Surrogate-model predictions

Q: What does ML-predicted DFT-HSE06 give for Sn(Hf)–Cu(i) in polar orthorhombic HfO2 in Pca2_1?
A: The binding energy (positive if they attract) (Fermi level at the host's own trapped hole's level) is 0.21 eV.

Q: What does ML-predicted DFT-HSE06 give for Ti(Si)–Cu(i) in 4H-SiC in P6_3mc?
A: The binding energy (positive if they attract) (Ti_Si(0) + Cu_i(+1) → Ti_Si–Cu_i(+1)) is 0.6 eV.